Output of a DFT surrogate for possibly hypothetical materials (not first-principles results):

Q: What does ML-r2SCAN meta-GGA give for BiCuOS (bismuth copper oxysulfide) [P4/nmm]?
A: The ε(0) is 105.